Estimates from a network trained on simulations for real and hypothetical materials.

- Li(110) on top of O-terminated PtCoO2(0001) (delafossite type): ML-r2SCAN+rVV10 (remark: this method failed a lab check) separation work 4.07 J m-2
- Pd(111) on top of GaPO4(01−12) (berlinite type): ML-r2SCAN+rVV10 (remark: this method failed a lab check) separation work 0.91 J m-2